# Neural-network predictions for real and hypothetical materials (not simulated directly)

At the ML-DFT-HSE06 level, interstitial Pd in AgC6F5 [Cmcm] (remark: further charges may be stable) shows a transition level above valence band (+1/0) of 0.93 eV.